Predictions of a model fitted to DFT for real and hypothetical materials (not first-principles results)

| formula | symmetry | case | theory | net moment change per monovacancy (ΔM_vac) [μ_B] |
|---|---|---|---|---|
| Hf5Al16Tl9 | P-3m1 | neutral Al-site vacancy | ML-r2SCAN | 0.00 |
| ordered Ga0.75Al0.25N | Pm | neutral N-site vacancy | ML-r2SCAN | 0.99 |
| potassium molybdate (K2MoO4) | Fd-3m | neutral O-site vacancy | ML-r2SCANh | 0.00 |
| ordered Mg0.8Cd0.2Se | I-4m2 | neutral Cd-site vacancy | ML-r2SCAN+rVV10 | 0.01 |
| Ca3Cu4Sb4 | P-3m1 | neutral Ca-site vacancy | ML-r2SCAN | 0.00 |
| Pb(CO3)2 | I-42d | neutral O-site vacancy | ML-r2SCAN | 0.00 |
| LiScMo6Se6Te2 | P1 | neutral Se-site vacancy | ML-r2SCAN+rVV10 | 0.00 |
| V3TiN2 | P-3m1 | neutral N-site vacancy | ML-r2SCAN | 0.00 |